{"formula": "SrPdCuSb2", "sg": "P4/nmm", "xc": "ML-r2SCAN", "formation energy with spin-orbit coupling [eV/atom]": -0.7}
{"formula": "GeSi3H8", "sg": "P3221", "xc": "ML-r2SCAN", "electron Frohlich coupling": 0.9}
{"formula": "BeZnSn2As4", "sg": "I-4", "xc": "ML-r2SCAN+rVV10", "gap slope with pressure [meV/GPa]": 60}
{"formula": "Y6SiTe3S2", "sg": "C2/m", "xc": "ML-r2SCAN", "wavelength (dip in reflectance) [nm]": 504}